Estimates, from a fitted model

For each compound: ML-estimated band gap [electron-volts]; ML-estimated heat of formation [eV atom⁻¹]
SiCl2O6 | 7.06 -0.69
Sb1.96P0.04S3 | 1.74 -0.28
RbTbCs2Cl6 | 6.60 -2.48
CsNb3.94Mn0.06N7 | 1.43 -0.94
Sm2K2Sb2Se9 | 1.40 -1.13
NaRbSe | 2.70 -1.29
CuNiC4Au4 | 1.24 0.47
Rb2TeCl4F2 | 2.89 -1.77